At the ML-HSE06 on a learned potential's paths level, Cd_i migration in cadmium fluoride (CdF2) [P42/mnm, no. 136] (ion charge: 2, path: the easiest) shows a migration barrier of 0.37 eV.
According to ML-r²SCAN with HSE06 band edges, Mg on In's site in InAl3N4 [Cm] (remark: further charges may be stable) has an acceptor ionization energy (-1/0) of 0.76 eV.